Estimates for ideal, clean interfaces

When Mo3B2(100) on a PbS(111) substrate is calculated with ML-r2SCAN+rVV10 (remark: this method failed a lab check: work of separation), the ideal work of separation (W_sep) is 1.5 J/m2. We ran ML-r2SCAN+rVV10 on Ni3P(100) on a Cu2CdSnTe4(001) substrate (remark: this method failed a lab check: work of separation) and found that its ideal work of separation (W_sep) is 1.64 J/m2. When In(001) on a Zr2Ni(101) substrate is calculated with ML-r2SCAN+rVV10, the ideal work of separation (W_sep) is 2.6 J/m2. When PbSe(111) on a CaWO4(001) substrate is calculated with ML-r2SCAN+rVV10, the ideal work of separation (W_sep) is 0.31 J/m2. When VN(100) on a RuAl2(111) substrate is calculated with ML-r2SCAN+rVV10 (remark: this method failed a lab check: work of separation), the ideal work of separation (W_sep) is 2.1 J/m2. We ran ML-r2SCAN+rVV10 on HfSi2(010) on a ScAl3(100) substrate and found that its ideal work of separation (W_sep) is 2.88 J/m2. We ran ML-r2SCAN+rVV10 on MnBi(10-10) on a LuIr2(110) substrate and found that its ideal work of separation (W_sep) is 2.8 J/m2. We ran ML-r2SCAN+rVV10 on Co2FeAl(110) on a MgMoN2(10-12) substrate (remark: this method failed a lab check: work of separation) and found that its ideal work of separation (W_sep) is 2.76 J/m2. We ran ML-r2SCAN+rVV10 on Fm-3m SrO(100) on Fm-3m BaF2(111) and found that its ideal work of separation (W_sep) is 0.6 J/m2. We ran ML-r2SCAN+rVV10 on GeSe(100) on an YCuS2(100) substrate and found that its ideal work of separation (W_sep) is 0.32 J/m2. We ran ML-r2SCAN+rVV10 on Pca21 ZrO2(100) on I41/a HfGeO4(001) and found that its ideal work of separation (W_sep) is 2.55 J/m2. When IrO2(101) on a MoP(10-10) substrate is calculated with ML-r2SCAN+rVV10, the ideal work of separation (W_sep) is 2.7 J/m2. When NbGa3(001) on a ScB12(110) substrate is calculated with ML-r2SCAN+rVV10, the ideal work of separation (W_sep) is 3.44 J/m2. When PtSn(10-10) on a VB2(10-12) substrate is calculated with ML-r2SCAN+rVV10, the ideal work of separation (W_sep) is 2.48 J/m2. We ran ML-r2SCAN+rVV10 on CuAl2(110) on a Nb3B2(100) substrate and found that its ideal work of separation (W_sep) is 3.51 J/m2. When CuAl2(211) on a Li3N(11-20) substrate is calculated with ML-r2SCAN+rVV10 (remark: this method failed a lab check: work of separation), the ideal work of separation (W_sep) is 2.15 J/m2. We ran ML-r2SCAN+rVV10 on Ni2Ge(001) on a Ta3AlC2(0001) substrate and found that its ideal work of separation (W_sep) is 4.86 J/m2. We ran ML-r2SCAN+rVV10 on PbS(110) on a RbLuO2(0001) substrate and found that its ideal work of separation (W_sep) is 0.37 J/m2. We ran ML-r2SCAN+rVV10 on K3Sb(0001) on an YPO4(100) substrate and found that its ideal work of separation (W_sep) is 0.45 J/m2. We ran ML-r2SCAN+rVV10 on Ba2Nb5O9(001) on a FeNi(001) substrate and found that its ideal work of separation (W_sep) is 2.17 J/m2. We ran ML-r2SCAN+rVV10 on Re(10-10) on a CoGe2(110) substrate and found that its ideal work of separation (W_sep) is 4.37 J/m2. When Fd-3m MgCu2(110) on Fm-3m Rb2SnCl6(110) is calculated with ML-r2SCAN+rVV10 (remark: this method failed a lab check: work of separation), the ideal work of separation (W_sep) is 1.12 J/m2. When Sn(100) on a rutile-type SiO2(100) substrate is calculated with ML-r2SCAN+rVV10 (remark: this method failed a lab check: a work of adhesion's change between two substrates), the separation work is 0.35 J/m2. We ran ML-r2SCAN+rVV10 on YSi(001) on a Zr(0001) substrate and found that its ideal work of separation (W_sep) is 2.74 J/m2.